ML estimates for real and hypothetical materials.

Crystal, Space group, Functional, Optical absorption coefficient for vertical transitions at a wavelength of 589 nm [per μm]
Ba2CaGeC2O9, Pnma, ML-r2SCAN+U shifted to the HSE06 gap, 0.0
Ba3In3N5, C2/c, ML-r2SCAN shifted to the HSE06 gap, 2.9
Li₂Na₂ThSe₄, C2/m, ML-r2SCAN+rVV10 shifted to the HSE06 gap, 0.0
Rb5NaH6, C2/m, ML-r2SCAN+rVV10 shifted to the HSE06 gap, 0.0
C₁₅H₁₄Cl₂O, Pc, ML-r2SCAN+rVV10 shifted to the HSE06 gap, 0.0
RbGeF₅, C2/c, ML-r2SCAN shifted to the HSE06 gap, 0.0
C₁₀H₉Bi₃O₂S₂, P1̄, ML-r2SCAN+rVV10 shifted to the HSE06 gap, 0.0
GdPuH₂I₄, I4/mmm, ML-r2SCAN+rVV10 shifted to the HSE06 gap, 0.0
Sr₂NaPuO₆, C2/m, ML-r2SCAN shifted to the HSE06 gap, 0.0
lithium metathioborate, C2/c, ML-r2SCAN+rVV10 shifted to the HSE06 gap, 0.0
C₁₂H₁₆Bi₃O₂, I4̄m2, ML-r2SCAN+rVV10 shifted to the HSE06 gap, 0.0
RbMgPaS₄, Imma, ML-r2SCAN shifted to the HSE06 gap, 0.0
RaB₂O₄, Pbcn, ML-r2SCAN shifted to the HSE06 gap, 0.0
SrScAuTe₃, Pnma, ML-r2SCAN+rVV10 shifted to the HSE06 gap, 10.2
Rb₃V₂Cl₉, P6₃/mmc, ML-r2SCAN+U+rVV10 shifted to the HSE06 gap, 0.0
FeGa₂Cl₈, C2/m, ML-r2SCAN+U+rVV10 shifted to the HSE06 gap, 0.0